CsNaAgF6 (C2); ML-r2SCAN shifted to the HSE06 gap + SOC; constringence: 10.8